ML estimates for known or invented materials (not first-principles results):

## AlN(000-1)–BePd interface
ML-r2SCAN results
γ_int: 1.61 J/m²

## LaY2Zr3Pt6(104) in P4mm
ML-r2SCAN results
surface energy: 1.23 J/m²

## ScMgCu4Al2 in P4/mmm, (001) surface
ML-r2SCAN results
surface energy: 1.59 J/m²

## ZrGe3O8 in Immm
ML-r²SCANh results
static dielectric constant κ: 20.8

## BaSr4Co3Ge4 in Pm
ML-HSE06 results
estimated electronic band gap: 0.00 eV

## Sr6Co(CN2)2N3 in P2_12_12
ML-r2SCAN results
hole effective mass m_h*: 7.5 mₑ

## Ta2TeO8(1-10) in P1, from the bulk band edges
ML-r2SCAN results
ionization potential (IP): 8.20 eV

## C14H20N2O4 in C2/c
ML-r²SCAN+rVV10 results
electron band mass: 5.6 mₑ

## Ag2Bi4WO10 in Pc
ML-r2SCAN results
formation energy per atom: -1.36 eV per atom

## Mg3FeInN4 in P21/c
ML-HSE06 results
estimated electronic band gap: 2.25 eV

## Re(0001) on RuB2(210) (ruthenium diboride structure)
ML-r²SCAN+rVV10 results
remark: this method failed a lab check
work of separation (WoS): 4.35 J/m²

## BaSnO3/La0.5Y0.5ScO3 interface on Ca0.5Pb0.5TiO3(001)
an ML model of a dielectric-dependent hybrid + spin-orbit coupling results
remark: this method failed a lab check
CBO (La0.5Y0.5ScO3 relative to BaSnO3): 3.36 eV

## amorphous Si39Y39Sc22 oxide
an ML model of a learned potential results
density: 3.87 g/cm3

## KN3(001)/InGaAs2(001) [zincblende (100)] interface
ML-r²SCAN+rVV10 with HSE06 band edges results
VBO (KN3 relative to InGaAs2): -2.43 eV

## Sr2YGaTe5 in Cmc21, (100) surface
ML-r²SCAN+rVV10 results
surface energy: 0.69 J/m²

## Y2Te4O15 in P21/c, (100) surface, from the bulk band edges
ML-HSE06 results
ionization potential (IP): 8.96 eV

## FrBF4 in Pnma
ML-r2SCAN results
static dielectric constant κ: 5.22

## glassy Nb0.43Ge0.4Se0.17
ML-r2SCAN results
remark: a learned potential made the glass
static dielectric constant: 18.7

## Rb2ZrBeHgSe5 in Fdd2
ML-r²SCAN+rVV10 results
estimated electronic band gap: 1.75 eV

## 1L-SnSe2 on a HfTe2 electrode
ML-r²SCAN+rVV10 results
unrelaxed separation energy per unit area: 0.22 J/m²

## RbHTe in Pnna
ML-HSE06 results
estimated electronic band gap: 3.15 eV

## TaGaAs in P4/nmm
ML-r2SCAN results
shear modulus G: 91 GPa

## amorphous Ta54S33La13 oxide
ML-r2SCAN results
remark: a learned potential made the glass
estimated band gap (tail states included): 3.59 eV

## MgBi2O4 in C2/m, Cr on the Mg site
ML-HSE06 results
remark: further charges may be stable
(0/1+) thermodynamic transition level above the valence band edge: 2.79 eV